ML-r²SCAN gives a film of RuAl on GaSb(100) an interfacial energy of 0.90 J/m2.
ML-r2SCAN+rVV10 with HSE06 band edges predicts that the single-layer Bi2Se3/Co(0001) interface (remark: this method failed a lab check) has a Schottky barrier Φ_n of -0.80 eV.
ML-r2SCAN+rVV10 gives YbO2H2Cl (P21/m) (calculated at 300 K) a monoisotopic lattice thermal conductivity of 5.1 W/m-K.
ML-r2SCAN+rVV10 gives the (100) face of Ag3Br8 (P21/c) an ionization potential of 6.67 eV.
ML-r²SCAN gives the (11-24) surface of CeNi4B (P6/mmm) an E_vac − E_F of 3.72 eV.
ML-r2SCAN+rVV10 with HSE06 band edges predicts that CuZn(110) on a fluorite-structured CeO2(110) substrate has a Schottky barrier Φ_n of 0.89 eV.
an ML model of a dielectric-dependent hybrid + SOC gives the LaScO3/PbSnxTi1−xO3 (x = 0.25) heterojunction, (001) orientation, at the in-plane lattice constant of LaYO3 (remark: this method failed a lab check) an electron barrier from LaScO3 into PbSn0.25Ti0.75O3 of -2.71 eV.
ML-r2SCAN+rVV10 gives the (111) face of Bi2Sn2Mo15 (P4/mmm) a surface energy γ of 2.18 J/m2.
ML-RPBE predicts that the (111) face of Ta3Ti4N8 (P-1) has a DFT-RPBE adsorption energy E_ads of Cl of -1.79 eV.
an ML model of a dielectric-dependent hybrid + SOC predicts that the LaAlxLu1−xO3 (x = 0.5)/BaxCa1−xSnO3 (x = 0.5) heterojunction, (001) orientation, at the in-plane lattice constant of LaInO3 (remark: this method failed a lab check) has an electron barrier from LaAl0.5Lu0.5O3 into Ba0.5Ca0.5SnO3 of -3.54 eV.
ML-r²SCAN predicts that the (40-1) face of calcium dialuminate (CaAl4O7) (C2/c) (from the bulk band edges) has an ionization potential of 7.24 eV.
ML-r²SCAN predicts that PbRh6Pd3Ni2 (Cmmm) has a predicted energy band gap of 0.00 eV.
ML-r2SCAN+rVV10 with HSE06 band edges gives the single-layer MoTe2/MoSi2(110) interface (remark: this method failed a lab check) a Schottky barrier Φ_n of 0.51 eV.
ML-r2SCAN+rVV10 gives the (10-1) surface of C4B4Se3 (P21/m) a surface energy γ of 0.35 J/m2.
ML-r2SCAN+rVV10 gives Ni3Ce4N7 (Immm) a ħω_p of 1.38 eV.
ML-r2SCAN+rVV10 gives the (110) surface of Tl2CdGeTe4 (I-42m) an ionization potential of 4.49 eV.
ML-r²SCAN predicts that Au4In4Zn20La5 (R-3m) has a modulus of rigidity of 40.1 GPa.
ML-r2SCAN+rVV10 gives amorphous Si52Y48 oxide (remark: a learned potential made the glass) a Young's modulus (Y) of 92 GPa.
ML-r2SCAN+rVV10 gives monolayer PtTe2 on In(101) a work of separation without relaxation of 0.57 J/m2.
ML-r2SCAN+rVV10 with HSE06 band edges gives Pt(111) on a berlinite-structured AlPO4(10−12) substrate a Schottky barrier Φ_n of 3.72 eV.
ML-r²SCAN gives In5Sr4As2P3 (P1) an electronic contribution to the dielectric constant from r2SCAN of 11.1.
ML-r²SCAN gives the (210) surface of Sc2Rh3Al9 (P-43m) a surface energy γ of 1.86 J/m2.
ML-HSE06 + SOC gives the ZnxCd1−xSe (x = 0.1875)/In0.375Al0.625As0.4375Sb0.5625 heterojunction, (110) orientation, at the in-plane lattice constant of GaSb (remark: this method failed a lab check) an electron barrier from Zn0.1875Cd0.8125Se into In0.375Al0.625As0.4375Sb0.5625 of 0.83 eV.
ML-r2SCAN+rVV10 gives As4O3 (R3m) a K_0 of 13.6 GPa.